Estimates, from a fitted model

Columns: ML-estimated direct gap [electron-volts]; ML-estimated fundamental gap [eV]; ML-estimated formation enthalpy [eV atom⁻¹]; ML-estimated atomic volume [Å³]; ML-estimated linear coefficient of thermal expansion [10⁻⁶/K]
Si0.3Sn0.7 (P63/mmc), 0.62, 0.41, 0.05, 28.9, 6.5
Ag3BaSe4, 1.08, 1.01, -0.66, 25.3, 18.5
Al0.65V1.35N3, 1.76, 1.22, -0.8, 11.22, 7.4
NiGe1.6C0.4O6, 3.00, 2.47, -1.5, 12.26, 8.1
Nb3Na21Li3Sb13, 1.16, 0.87, -0.49, 28.2, 28.9
Ru0.5Ir0.5S2, 1.31, 1.18, -0.60, 15.41, 6.9
BiTlCs2Br6, 2.27, 2.13, -1.3, 40.2, 27.9
Na2GeTe3, 1.01, 1.05, -0.61, 31.2, 28.2
InNb2NaCs2O8, 5.40, 4.39, -2.5, 17.67, 19.2
AgZnAl4Na9P8, 2.07, 1.99, -0.62, 21.5, 20.3
HfK2Te3 (C2/m), 1.37, 1.38, -1.1, 36.3, 25.9
In0.35Ga0.65As, 1.12, 0.96, -0.36, 24.4, 6.1
Ag3ZrS4, 2.24, 1.76, -0.75, 20.8, 15.3
InIO4, 4.45, 3.98, -1.0, 14.97, 19.2
InSI, 2.96, 2.64, -0.67, 31.8, 20.1
Cu2.85Ag0.15Pd0.02N, 1.50, 1.31, 0.19, 13.63, 13.1
Al2Sr3P4 (C2/c), 1.93, 1.97, -1.1, 24.8, 11.3
AgGaSeS, 1.98, 2.20, -0.57, 22.8, 6.9
Cu0.57Sr0.43TiO3, 2.41, 2.14, -2.8, 10.85, 9.4
PdGe3P3, 1.22, 1.02, -0.29, 18.71, 9.6
GeS0.65Se0.35 (Pnma), 1.42, 1.42, -0.34, 21.3, 14.0
Sn0.9In0.1O, 2.19, 1.73, -1.4, 18.28, 14.1
Zn0.5Sr0.5Ti0.98Mn0.02O3 (P4mm), 3.77, 3.20, -3.1, 11.22, 9.6
EuCuAsSe4, 0.91, 1.04, -0.79, 24.4, 13.7